# Values estimated by a neural network for real and hypothetical materials

When vacancy-mediated Ca self-diffusion in Ca₃CdTe₄ (P-43m, cubic) (ion charge: 2, path: the easiest) is calculated with ML-r²SCAN+rVV10 on a learned potential's paths, the migration barrier is 0.6 eV.

We ran ML-HSE06 on a learned potential's paths on vacancy-mediated Y self-diffusion in YSiP₃ (P2₁/c, monoclinic) (ion charge: 3, path: the easiest) and found that its migration barrier is 1.7 eV.

When Cu migration by the vacancy mechanism in Cu2P7 (C2/m) (path: the easiest) is calculated with ML-r²SCAN+rVV10 on a learned potential's paths, the migration barrier is 1.1 eV.

We ran ML-r²SCAN+U on a learned potential's paths on vacancy-mediated W self-diffusion in WHo₃O₇ (C222₁, orthorhombic) (ion charge: 2, path: the easiest) and found that its migration barrier is 2.3 eV.

We ran ML-HSE06 on a learned potential's paths on vacancy-mediated O self-diffusion in Mg₃GeO₅ (P6₃/mmc, hexagonal) (ion charge: -2, path: the easiest) and found that its migration barrier is 0.9 eV.

When diffusion of interstitial B in NiBBi (P4/nmm, tetragonal) (path: the easiest) is calculated with ML-r²SCAN on a learned potential's paths, the migration barrier is 0.8 eV.

We ran ML-r²SCAN on a learned potential's paths on diffusion of interstitial Pt in Pt₂HgNb₄La₂O₁₈ (P2₁/m, monoclinic) (ion charge: 2, path: the easiest) and found that its migration barrier is 1.6 eV.

When vacancy-mediated O self-diffusion in Co₂K₂O₅ (Cmcm, orthorhombic) (ion charge: -2, path: the easiest) is calculated with ML-HSE06 on a learned potential's paths, the migration barrier is 0.9 eV.

We ran ML-HSE06 on a learned potential's paths on vacancy-mediated Mg self-diffusion in MgCuO₂ (C2/m, monoclinic) (ion charge: 2, path: the easiest) and found that its migration barrier is 1.2 eV.

We ran ML-HSE06 on a learned potential's paths on vacancy-mediated Al self-diffusion in Al₂PAs (P-4m2, tetragonal) (ion charge: 3, path: the easiest) and found that its migration barrier is 1.7 eV.

We ran ML-HSE06 on a learned potential's paths on diffusion of interstitial Se in NaYSe₂O₆ (Pna2₁, orthorhombic) (ion charge: 2, path: the easiest) and found that its migration barrier is 0.5 eV.

When vacancy-mediated Cu self-diffusion in C₂₀H₄₀CuN₆O₈ (P-1, triclinic) (ion charge: 2, path: the easiest) is calculated with ML-HSE06 on a learned potential's paths, the migration barrier is 1.6 eV.

We ran ML-HSE06 on a learned potential's paths on diffusion of interstitial Sr in Mn₂SrP₂ (P-3m1, trigonal) (ion charge: 3, path: the easiest) and found that its migration barrier is 1.0 eV.

When diffusion of interstitial Ga in AlGaNa₂O₄ (I-4, tetragonal) (ion charge: -1, path: the easiest) is calculated with ML-HSE06 on a learned potential's paths, the migration barrier is 0.8 eV.

We ran ML-r²SCAN+rVV10 on a learned potential's paths on vacancy-mediated S self-diffusion in aluminum sulfide (C2/m, monoclinic) (ion charge: -2, path: the easiest) and found that its migration barrier is 1.4 eV.

When vacancy-mediated vanadium self-diffusion in V₅Ga₃O₁₂ (I2₁2₁2₁, orthorhombic) (ion charge: 2, path: the easiest) is calculated with ML-HSE06 on a learned potential's paths, the migration barrier is 1.5 eV.